Estimates, from a fitted model

Columns: ML-estimated modulus of elasticity [GPa]; ML-estimated thermal conductivity [W/(cm K)]
Pd2N3 97 0.254
Ge3InNaO 61 0.0212
IrC (space group Fm-3m) 322 0.495
K0.62Eu0.38Fe2Sb2 58 0.0186
Ag2MnS2 52 0.0057
Al0.45Ta0.264V0.066Fe0.22 250 0.058
Ce2O7Zr2 217 0.0253
Co2Gd3B2O3 198 0.059
Ta0.19Nb0.81C 483 0.500
MnZrAs2 124 0.068
Ga0.1Fe1.9O3 (space group R-3c, No. 167) 216 0.089
Cu13Pb9 67 0.281
Cr0.1Zr0.9N0.73 311 0.162
Tl2S3 26.1 0.0074
CeTeAs 91 0.0146
Zr0.74Nb0.26C 444 0.293